These calculated values have been blurred a little, so none is exact

Q: What does approximate HSE06 give for a single O vacancy and the Hf monovacancy on neighbouring sites in baddeleyite-type HfO2 (remark: the host may rearrange around v_Hf–v_O(0); the host may rearrange around v_Hf(0))?
A: The binding energy for all-neutral constituents is 6.88 eV.